Surrogate-model predictions

We ran estimated r²SCAN+rVV10 on a Zr3Ge (100)/HfMo2 (100) stack and found that its ideal work of separation is 4.4 J m⁻².

We ran estimated r²SCAN+rVV10 on a NaMgAs (001)/Ag2BaGeS4 (001) stack and found that its ideal work of separation is 0.46 J m⁻².